According to ML-r²SCAN, the crystalline Cr3Hf–amorphous ZrO2 interface (remark: a learned potential made the glass) has a rigid work of separation of 4.21 J m⁻².
At the ML-r²SCAN level, amorphous Te71Mo29 oxide (remark: a learned potential made the glass) shows a zero-frequency dielectric constant of 24.8.